Wherever a method is named below, the value is a machine-learned estimate of what it would give, not a calculation or measurement. Some random noise has been added.

[surrogate r2SCAN] The relaxed separation work (lower of the values for leaving the impurity on the film or on the substrate) for a layer of Cu(001) on a substrate of Al2O3(11-20) (corundum structure) with an amount of Cr equivalent to 0.18 ML sandwiched between them (remark: not checked against measurements) is about 0.7 J/m².
The surrogate r2SCAN+rVV10 result for the relaxed adhesion energy (work per area to split the interface, minimized over which surface keeps the impurity) of Tl(0001)/rock salt-type ZrC(001) with 13.2 Cl atoms per square nanometre between film and substrate (remark: this method has passed no lab check, and failed one on pairs that react) is 1.0 J/m².
With the surrogate r2SCAN functional, the relaxed separation energy per unit area for a layer of In(101) on a substrate of SrO(001) (rock salt structure) with Ti impurities at 1.2e15 cm⁻² sandwiched between them (remark: not checked against measurements) works out to 1.2 J/m².
Result for the Ru(0001)/HfO2(001) (baddeleyite structure) junction incorporating B impurities at 6.3e14 cm⁻² (remark: this method failed a lab check: a work of adhesion's change between two substrates), surrogate r2SCAN+rVV10 level, relaxed separation energy per unit area: about 2.2 J/m².
As for the Bi(0001)/NiSi(011) (MnP structure) junction incorporating Cl at an areal density of 12.9 nm^-2 (remark: not checked against measurements), the relaxed separation energy per unit area with surrogate r2SCAN comes out at about 0.3 J/m².
